Rough figures, taken from calculations and perturbed at random

approximate HSE06 gives C on O's site next to Ti on Hf's site in HfO2 [Pca21] (remark: the host may rearrange around C_O–Ti_Hf(+4)) a (2+/4+) level relative to the valence band maximum of 2.26 eV.

approximate HSE06 gives a Si–F defect pair (SiAl–FO) in rhombohedral LaAlO3 a complex binding energy for F_O⁺ + Si_Al⁺ -> (F_O–Si_Al)²⁺ (energy released on pairing) of -0.3 eV.